Learned estimates of DFT results for possibly hypothetical materials:

When orthorhombic CaSi2Se5 (Pbam) (T = 300 K) is calculated with ML-r²SCAN, the lattice thermal conductivity κ_pure of isotopically pure material is 1.1 W/(m K).
We ran ML-r²SCAN+rVV10 with HSE06 band edges on cubic CaSe(100) with a tetragonal RuO2(110) overlayer (remark: this method failed a lab check) and found that its electron Schottky barrier is 2.3 eV.
When amorphous Ga0.5In0.24Mg0.21Sn0.05O1.42 is calculated with ML-r²SCAN+rVV10 (remark: a learned potential made the glass), the density ρ is 5.4 g cm⁻³.
When Sm on the La site in orthorhombic LaYTe3 (Cmcm) (defect formation energy minimized over growth conditions) is calculated with ML-r²SCAN+rVV10 with HSE06 band edges (remark: further charges may be stable), the formation energy ΔEf with the Fermi level at the center of the bandgap is 0.2 eV.
We ran ML-r²SCAN+rVV10 with HSE06 band edges on Se vacancy in Ag3NbSe4 (P-43m) (in the growth that favours it most) (remark: further charges may be stable) and found that its formation energy ΔEf with the Fermi level at the center of the bandgap is 2.3 eV.
We ran ML-r²SCAN on largely disordered Pb3Ni on amorphous Al2O3 with 4.5 O/nm² between them (remark: a learned potential made the glass) and found that its ideal work of separation with unrelaxed surfaces is 1.8 J m-2.
When trigonal H27C26S2N3O6 (P3) is calculated with ML-r²SCAN, the electronic contribution to the dielectric constant is 2.8.
When the (110) surface of BaS (Fm-3m) (from the bulk band edges) is calculated with ML-HSE, the ionization energy is 4.9 eV.
When tetragonal AgTlSiS4 (I-4) (T = 300 K) is calculated with ML-r²SCAN, the lattice thermal conductivity κ_pure of isotopically pure material is 1.1 W/(m K).
We ran ML-r²SCAN on hexagonal AlRh3 (P63/mmc) and found that its room-temperature resistivity is 37 μΩ-cm.
When hexagonal Ba4Eu4Zn3PtO15 (P63mc) is calculated with ML-r²SCAN, the ΔEf is -2.6 eV/atom.
When an amorphous MgO gate dielectric on SiGe is calculated with ML-r²SCAN with hybrid band edges (remark: a learned potential made the glass; this method failed a lab check), the CBO (insulator relative to the semiconductor) is 1.8 eV.